the WC(10-10) (P-6m2)/BeTe(100) (F-43m) interface was studied in ML-r²SCAN+rVV10 (remark: this method failed a lab check), where its work of interfacial separation equals 1.58 J/m2.

the ZnCO3(10-14) (R-3c)/CuAl2(101) (I4/mcm) interface was studied in ML-r²SCAN+rVV10 (remark: this method failed a lab check), where its work of interfacial separation equals 1.00 J/m2.

Within ML-r²SCAN+rVV10, the TiB(001) (Pnma)/WB2(10-12) (P63/mmc) interface (remark: this method failed a lab check) is found to have a work of interfacial separation of 5.05 J/m2.

Within ML-r²SCAN+rVV10, Fm-3m KF(100) on Fm-3m Cu(111), fit 3 (remark: this method failed a lab check) is found to have a work of interfacial separation of 0.47 J/m2.

Within ML-r²SCAN+rVV10, the Pt(110) (Fm-3m)/BaPbO3(001) (Imma) interface (remark: this method failed a lab check) is found to have a work of interfacial separation of 2.33 J/m2.

the Nb5Te4(110) (I4/m)/Ta2O5(100) (C2/c) interface was studied in ML-r²SCAN+rVV10 (remark: this method failed a lab check), where its work of interfacial separation equals 0.57 J/m2.

the Li(100) (Im-3m)/ScTaO4(010) (P2/c) interface was studied in ML-r²SCAN+rVV10 (remark: this method failed a lab check), where its work of interfacial separation equals 1.15 J/m2.

Within ML-r²SCAN+rVV10, the WC(11-20) (P-6m2)/HgIn(11-20) (R-3m) interface, fit 3 (remark: this method failed a lab check) is found to have a work of interfacial separation of 2.35 J/m2.